These calculated values have been blurred a little, so none is exact

Task: estimate the approximate HSE06 result for Y on Zr's site next to a vacancy of O in monoclinic ZrO2 (P21/c) (remark: the host may rearrange around Y_Zr(+1)).
Answer: association energy (Fermi level at the host's own trapped hole's level, positive = bound) 0.47 eV

Q: What does approximate r²SCAN give for nitrogen hopping between interstitial positions in rutile germanium dioxide (1- charge state)?
A: The migration barrier for 3D percolation is 2.15 eV.

Q: What does approximate HSE06 give for Bi on Ge's site next to interstitial F in diamond-cubic Ge (Fd-3m)?
A: The association energy ((Bi_Ge-F_i)^0 from Bi_Ge^+1 + F_i^-1, positive = bound) is 0.65 eV.

Task: estimate the approximate HSE06 result for Ca on Y's site next to Zr on Y's site in cubic Y2O3 (Ia-3).
Answer: (+1/0) thermodynamic transition level above the valence band edge -0.13 eV

Task: estimate the approximate r²SCAN result for hydrogen hopping between interstitial positions in zinc-blende gallium antimonide (1- charge state).
Answer: migration barrier for 3D percolation 0.28 eV

Task: estimate the approximate HSE06 result for the point defect Cl_O in cuprite cuprous oxide (remark: the host may rearrange around Cl_O(-1)).
Answer: (+1/−1) thermodynamic transition level above the valence band edge 1.19 eV

Q: What does approximate HSE06 give for Y on Hf's site next to interstitial H in HfO2 (Pca21)?
A: The association energy ((Y_Hf-H_i)^-2 from Y_Hf^-1 + H_i^-1, positive = bound) is 0.59 eV.

Task: estimate the approximate HSE06 result for vanadium (V, which isn't a vacancy) on Si's site next to interstitial H in 4H-SiC (P63mc).
Answer: association energy ((vanadium_Si-H_i)^-1 from vanadium_Si^0 + H_i^-1, positive = bound) 0.91 eV

Q: What does approximate HSE06 give for Ga on Si's site next to In on Si's site in diamond cubic Si (Fd-3m)?
A: The (0/−1) thermodynamic transition level above the valence band edge is 0.65 eV.

Task: estimate the approximate HSE06 result for the S_O-Zr_Si complex in α-quartz silica (remark: some electrons of S_O–Zr_Si(-2) may be the host's own).
Answer: association energy ((S_O-Zr_Si)^-2 from S_O^0 + Zr_Si^-1 + e⁻, positive = bound) 1.24 eV

Task: estimate the approximate HSE06 result for the Al_Si-P_Si complex in sinoite (disilicon dinitride oxide).
Answer: (0/−2) thermodynamic transition level above the valence band edge 5.63 eV

Task: estimate the approximate r²SCAN result for vanadium hopping between interstitial positions in bulk 2H-molybdenum disulfide (2+ charge state, unpaired electrons: 3) (remark: r2SCAN's barrier changed by -0.14 eV from the smaller supercell to the larger, so it may not be converged in the cell's size).
Answer: E_mig within the (0 0 1) plane 1.38 eV

Task: estimate the approximate HSE06 result for the K_Sn-N_O complex in alpha-tin monoxide (P4/nmm, #129).
Answer: association energy (neutral defects, positive = bound) -0.62 eV

Q: What does approximate HSE06 give for the N_B-Si_B complex in hexagonal boron nitride (remark: the host may rearrange around N_B–Si_B(0))?
A: The association energy (neutral defects, positive = bound) is 1.5 eV.

Q: What does approximate HSE06 give for C on O's site next to F on O's site in α-Al2O3 (R-3c) (remark: C_O–F_O(+4) may not be converged)?
A: The (+4/+3) thermodynamic transition level above the valence band edge is 1.95 eV.

Q: What does approximate HSE06 give for the Li_Zn-N_O complex in B4 zinc oxide (remark: the host may rearrange around Li_Zn–N_O(+2))?
A: The (+2/−1) thermodynamic transition level above the valence band edge is 1.25 eV.

Q: What does approximate HSE06 give for Li on Ga's site next to Sn on Ga's site in beta-Ga2O3 (C2/m)?
A: The (+1/0) thermodynamic transition level above the valence band edge is 0.59 eV.

Task: estimate the approximate HSE06 result for the V_Te-V_Te complex in zinc-blende ZnTe (remark: v_Te–v_Te can rearrange into a lower defect; v_Te can rearrange into a lower defect).
Answer: association energy (neutral defects, positive = bound) 0.41 eV

Task: estimate the approximate HSE06 result for N on C's site next to Si on C's site in C (Fd-3m).
Answer: association energy ((N_C-Si_C)^+1 from N_C^+1 + Si_C^0, positive = bound) 1.38 eV

Task: estimate the approximate HSE06 result for Hf on Al's site next to S on N's site in wurtzite AlN (P63mc).
Answer: association energy ((Hf_Al-S_N)^0 from Hf_Al^0 + S_N^0, positive = bound) 1.27 eV

Task: estimate the approximate HSE06 result for S on N's site next to Sn on Ga's site in wurtzite GaN (P63mc).
Answer: association energy (E_F at midgap, positive = bound) -0.91 eV

Task: estimate the approximate HSE06 result for P on In's site next to Sn on In's site in zinc-blende InP (F-43m).
Answer: (+3/+2) thermodynamic transition level above the valence band edge 0.34 eV

Q: What does approximate HSE06 give for the Sn_Ge-O_i complex in zinc-blende Si0.5Ge0.5 (F-43m, #216) (ordered alloy phase) (remark: Sn_Ge–O_i(0) can rearrange into a lower defect; Sn_Ge(0) can rearrange into a lower defect)?
A: The association energy (E_F at midgap, positive = bound) is -0.5 eV.

Task: estimate the approximate HSE06 result for the N_O-V_La complex in rhombohedral lanthanum aluminate.
Answer: association energy ((N_O-V_La)^-3 from N_O^0 + V_La^-3, positive = bound) 0.05 eV